Values estimated by a neural network:

| Crystal | Space group | System | Theory | WF [eV] |
|---|---|---|---|---|
| Ca$_{2}$AuIr$_{3}$ | R$\bar{3}$m, #166 | (11$\bar{2}$3) surface plane | ML-r2SCAN meta-GGA | 3.73 |